According to ML-r2SCAN+rVV10, As₂Se₅ (arsenic pentaselenide) (space group C2/m) (evaluated at temperature T = 300 K) has an isotopically pure lattice thermal conductivity of 1.17 W/(m K).
At the ML-DFT-r2SCAN level, RhBiSrCs₃Te₃ (space group P2₁/c) (temperature: 300) shows a mean lattice thermal conductivity with one isotope of each element at 300 K by the Boltzmann equation in r2SCAN of 0.319 W/(m K).
According to ML-DFT-r2SCAN, RuPS₄ (space group P4mm) (evaluated at temperature T = 300 K) has an isotopically pure lattice thermal conductivity of 10.7 W/(m K).
According to ML-r2SCAN+U, Li3Ni2CoO6 (space group C2/m) (at 300 K) has an isotopically pure lattice thermal conductivity of 11.6 W/(m K).
According to ML-DFT-r2SCAN, GaZnAgTe₃ (space group Cm) has a mean lattice thermal conductivity with one isotope of each element at 300 K by the Boltzmann equation in r2SCAN of 3.09 W/(m K).
At the ML-DFT-r2SCAN level, ZnTm₁₆Ca₇O₃₂ (space group Fd-3m) (temperature: 300) shows a mean lattice thermal conductivity with one isotope of each element at 300 K by the Boltzmann equation in r2SCAN of 6.6 W/(m K).
At the ML-DFT-r2SCAN level, Lu₂Ti₂O₇ (lutetium titanate) (space group Fd-3m) (evaluated at temperature T = 300 K) shows an isotopically pure lattice thermal conductivity of 1.62 W/(m K).
At the ML-r2SCAN+rVV10 level, Re₂NaRbO₄F₈ (space group P-42₁m) (evaluated at temperature T = 300 K) shows an isotopically pure lattice thermal conductivity of 0.60 W/(m K).
At the ML-DFT-r2SCAN level, CdBaO₂ (space group Pnma) (evaluated at temperature T = 300 K) shows an isotopically pure lattice thermal conductivity of 3.6 W/(m K).
At the ML-DFT-r2SCAN level, GdVO₈Se₂ (space group P2₁/m) shows a mean lattice thermal conductivity with one isotope of each element at 300 K by the Boltzmann equation in r2SCAN of 2.25 W/(m K).
According to ML-DFT-r2SCAN, CdInP (space group Pna21) (temperature: 300) has a mean lattice thermal conductivity with one isotope of each element at 300 K by the Boltzmann equation in r2SCAN of 1.60 W/(m K).
At the ML-DFT-r2SCAN level, CuGd₂KTe₄ (space group Cmcm) (evaluated at temperature T = 300 K) shows an isotopically pure lattice thermal conductivity of 1.45 W/(m K).
At the ML-r2SCAN+U level, CsMgInFe3O10 (space group P1) (at 300 K) shows an isotopically pure lattice thermal conductivity of 3.7 W/(m K).
According to ML-r2SCAN+rVV10, NaBr (sodium bromide) (space group Fm-3m) (evaluated at temperature T = 300 K) has an isotopically pure lattice thermal conductivity of 3.4 W/(m K).
At the ML-DFT-r2SCAN level, Dy₃AsO₇ (space group C222₁) (evaluated at temperature T = 300 K) shows an isotopically pure lattice thermal conductivity of 3.3 W/(m K).
At the ML-DFT-r2SCAN level, GaMg₂LiS₄ (space group I-42m) (temperature: 300) shows a mean lattice thermal conductivity with one isotope of each element at 300 K by the Boltzmann equation in r2SCAN of 14.7 W/(m K).
According to ML-r2SCAN+rVV10, La₂Te₃ (lanthanum(III) telluride) (space group Fddd) (evaluated at temperature T = 300 K) has an isotopically pure lattice thermal conductivity of 1.98 W/(m K).
According to ML-DFT-r2SCAN, KNbV2O8 (space group Pnma) (temperature: 300) has a mean lattice thermal conductivity with one isotope of each element at 300 K by the Boltzmann equation in r2SCAN of 1.35 W/(m K).
At the ML-r2SCAN+rVV10 level, MgHgSi2P4 (space group I-4) shows a mean lattice thermal conductivity with one isotope of each element at 300 K by the Boltzmann equation in r2SCAN of 6.7 W/(m K).
According to ML-DFT-r2SCAN, Re₂Ta₂Sb₂O₁₅ (space group R-3) has a mean lattice thermal conductivity with one isotope of each element at 300 K by the Boltzmann equation in r2SCAN of 1.29 W/(m K).
At the ML-DFT-r2SCAN level, BaCaB12O8N8 (space group C2) (temperature: 300) shows a mean lattice thermal conductivity with one isotope of each element at 300 K by the Boltzmann equation in r2SCAN of 10.5 W/(m K).
According to ML-r2SCAN+rVV10, Na₈Si₂Sn₇P₁₀ (space group P1) (temperature: 300) has a mean lattice thermal conductivity with one isotope of each element at 300 K by the Boltzmann equation in r2SCAN of 0.74 W/(m K).
According to ML-r2SCAN+D4, TmSbSO₂ (space group P2₁/m) has a mean lattice thermal conductivity with one isotope of each element at 300 K by the Boltzmann equation in r2SCAN of 4.2 W/(m K).
At the ML-r2SCAN+rVV10 level, MnRb₂Ge₃S₈ (space group R-3c) (evaluated at temperature T = 300 K) shows an isotopically pure lattice thermal conductivity of 0.74 W/(m K).